Approximate values: calculated results with some random noise added.

Property: 3D migration barrier; system: Ru migration by the interstitial mechanism in ZnO (P63mc, wurtzite, charge +3, unpaired electrons: 1) (remark: The search reached its limit of time before it had tried every likely hop, so a lower path is likelier than usual); approximate HSE06 value: 1.5 eV.
The value we adopt for the approximate HSE06 association energy (energy cost of separating the pair) for neutral defects of a substitutional Al impurity at the Ge site complexed with a substitutional F impurity at the O site (Al_Ge–F_O) in hexagonal GeO2 is 4.60 eV.
Within the approximate HSE06 (VASP, unrelaxed) approximation, the ΦBn shift for Ga substituting for Si on the film side of the interface between Si and amorphous Ti0.50Si0.50 (sample 9, site 5, coordinated by 7 Ti and 1 Si) takes the value about 0.0 eV.
System: a substitutional Mg impurity at the Ga site complexed with a substitutional S impurity at the O site (Mg_Ga–S_O) in β-Ga2O3 (C2/m, #12); functional: approximate r²SCAN; trap level Et − Ev (1+/1−): 1.28 eV.
With the approximate HSE06 with spin–orbit coupling functional, the valence-band offset (AlSb minus In0.25Ga0.75As0.4375Sb0.5625) for AlSb/In0.25Ga0.75As0.4375Sb0.5625 grown on InAs(001) works out to about -0.3 eV.
The entry for sample 1 of the contact of amorphous Ti0.33Si0.67 on silicon with Si replaced by As at plane 2, site 3 (4 Si neighbours) records the approximate r2SCAN (VASP, relaxed) ΦBn shift as -0.08 eV.
The approximate r2SCAN+rVV10 number for the ideal work of separation (W_sep) of Ta(110) on Nb2O5(111) (B-type pentoxide structure) (remark: this method failed its lab check) is 2.81 J/m2.
